Values estimated by a neural network for known or invented materials

[ML-DFT-r2SCAN] amorphous Fe66Co17P17 (remark: a learned potential made the glass): density (d) = 7.40 g cm⁻³